Rough figures, taken from calculations and perturbed at random

| compound | case | functional | remark | location of ε(+1/0) above the valence band edge [eV] |
|---|---|---|---|---|
| diamond cubic Si | one Fe atom in an interstitial position as a nearest neighbour of one Zn atom in place of a host Si atom | approximate HSE06 | at or just beyond a band edge in HSE06 | -0.08 |